Estimates, from a fitted model

ML-estimated band gap [electron volts]
La4Ge2.99Si0.01S6O6: 3.67
PbNiN$_{2}$O$_{6}$: 3.31
Fe$_{6}$GeTe$_{10}$: 0.06
NaSmP1.7V0.3O6: 2.76
As4Pb9Se15 (R3m): 0.74
Rb0.99Cs0.01InGe2O6: 4.16
Cs2In0.04Sn0.93I5.96: 1.24
NbRbSe$_{2}$: 1.03
RuFe$_{0.038}$O$_{1.862}$: 0.58
Rb$_{2}$Sn$_{0.99}$Te$_{0.01}$Cl$_{6}$: 4.15
GaAs$_{0.97}$N$_{0.03}$ (F$\bar{4}$3m): 1.24
RbSBiO: 1.81
Mg2C2.2Sb0.8: 1.70
Al$_{0.34}$Ga$_{1.52}$In$_{0.112}$Sc$_{0.028}$O$_{3}$: 5.06
VO$_{0.75}$C$_{0.25}$Cl: 1.92
Zr$_{0.92}$Hf$_{0.08}$S$_{2}$: 1.78